A fitted model's guesses for known or invented materials (not first-principles results):

Calculations on the CuAlGeS4 (123) surface (I-4, #82) (from the bulk band edges) with ML-r2SCAN meta-GGA yield an ionization potential of 6.12 eV. With ML-r2SCAN meta-GGA, we obtain for LaNiSb (F-43m, #216) an electronic permittivity of 18.5. With ML-HSE06+D3, we obtain for AlNOF4 (P21, #4) an estimated band gap of 4.81 eV. Calculations on CdGa3SiP5 (P21, #4) with ML-r2SCAN meta-GGA yield an electronic permittivity by r2SCAN of 9.6. Calculations on the interface of β-Al0.5In0.25Ga1.25O3 with β-(AlxGa1−x)2O3 (x = 0.75), coherently strained to (010)-oriented β-Al1.25Ga0.75O3 with an ML model of a dielectric-dependent hybrid with spin–orbit coupling (remark: this method failed a lab check) yield a hole barrier from the first layer into the second of 0.31 eV. With ML-r2SCAN meta-GGA, we obtain for crystalline CrTaN2 on top of a-HfO2 (remark: a learned potential made the glass; this method failed a lab check) an effective work function of 4.06 eV. With ML-r2SCAN+rVV10, we obtain for monolayer phosphorene on Ir(100) a unrelaxed work of separation of 4.62 J/m². Calculations on a-Nb-Ta-W-O (cation ratio Nb:Ta:W = 55:39:6) with ML-r2SCAN with HSE06's shift (remark: a learned potential made the glass; this method failed a lab check) yield an estimated Tauc gap of 4.18 eV. Calculations on the YMg2Rh4Sn (0001) surface (R-3m, #166) with ML-RPBE yield an adsorption energy of CH3 by RPBE of 0.61 eV. With ML-r2SCAN meta-GGA, we obtain for LaMn2NiH (Pc, #7) an estimated band gap of 0.00 eV. With ML-r2SCAN+rVV10, we obtain for ZrSi(210) with a Re(0001) overlayer (remark: this method failed a lab check) a work of separation of 3.95 J/m². With ML-r2SCAN with HSE06 band edges, we obtain for substitutional boron on the magnesium site (BMg) in clinopyroxene CaMgGe2O6 (remark: further charges may be stable) a transition level above valence band (0/-1) of 4.66 eV.